Machine-learning estimates, not calculations

crystal & theory & remark & work of separation [J/m²] \\
\hline
c-BN(110) on CaO(100) & estimated r²SCAN+rVV10 & - & 0.6 \\
Tl(0001) in contact with TiAl-terminated Ti3AlC(001) & estimated r²SCAN+rVV10 & this method has passed no lab check, and failed one on pairs that react & 1.6 \\
RuB2(100) on SrCN2(01-12) & estimated r²SCAN+rVV10 & this method failed a lab check: work of separation & 1.1 \\
Zn(0001) in contact with OsB2(210) & estimated r²SCAN+rVV10 & this method has passed no lab check, and failed one on pairs that react & 2.1 \\
HfSi(110) on rhombohedral Al2O3(11-23) & estimated r²SCAN+rVV10 & this method failed a lab check: work of separation & 1.6 \\
Pnma K2SO4(100) on R-3m GeSb2Te4(0001) & estimated r²SCAN+rVV10 & - & 0.2 \\
I-4 Zr3Te(110) on P-4m2 InGaP2(112) [zincblende (110)] & estimated r²SCAN+rVV10 & this method failed a lab check: work of separation & 3.5 \\
Sr2Ru3O10(100) on RuP2(010) & estimated r²SCAN+rVV10 & this method failed a lab check: work of separation & 0.5 \\
YCu5(11-21) on TaNi2(112) & estimated r²SCAN+rVV10 & - & 4 \\
cubic La(100) on HfN(100) & estimated r²SCAN+rVV10 & - & 2.2 \\
Nb5Te4(110) on Ba3SiO5(001) & estimated r²SCAN+rVV10 & this method failed a lab check: work of separation & 1 \\
CoAl(100) on Ni2Si(100) & estimated r²SCAN+rVV10 & - & 5.2 \\